# Learned estimates of DFT results for materials that may not exist

InAs channel with an amorphous Be₀.₆In₀.₄O₁.₂ dielectric / ML-r2SCAN with hybrid band edges (remark: a learned potential made the glass; this method failed a lab check) / electron tunneling barrier: 1.55 eV